Estimates, from a fitted model

Columns: ML-estimated band gap [electron volts]; ML-estimated maximum zone-centre phonon frequency [THz]
monoclinic Cs16P2IrC6F2 (C2/c, no. 15): 1.52 26.5
rhombohedral Bi0.8Sc0.2BTeSe2 (R3m, no. 160): 0.93 24.2
Mo2Te4Cl2O11: 2.90 26.4
CoC2(ClN)2: 3.72 60.6
Tb(AgS)3: 1.72 8.71
BaGeGa2Se1.8S4.2: 3.02 12.4
CsTi1.56W0.44O6: 3.12 28.7
Cd3As1.33P0.67: 0.19 8.58
Ni4Al6O12Te: 3.11 24.0
Rb2Zn2(SO4)3: 6.37 38.4
Li9Ca3GdMn3P10: 0.90 14.0
LiCdB0.96Tl0.04O3: 3.94 38.4
HgPd2S3: 1.12 11.2
YAgSnO4: 3.04 20.7
Gd2TiZn0.8Ca0.2O6: 3.79 21.5
tetragonal Er0.3Lu0.7O4V (I41/amd, no. 141): 3.66 27.3
BiSBr0.87Cl0.13: 1.89 8.95
Ba3Ag2Sn2Se8: 1.62 6.63
Rb2Hg2PtCl8: 2.77 10.3
Rb0.5Cs0.5YbSe2: 2.01 5.43
ScAsS4: 2.20 13.5
Ca2HP: 1.78 22.8
Ce0.94Y0.06O2: 3.20 15.0
Os0.8Ru0.2Sb2: 0.21 7.51